compound	symmetry	case	theory	IP [eV]
SrCrO₄	F4̄3m	(110) slab, from the bulk band edges	ML-r2SCAN	7.68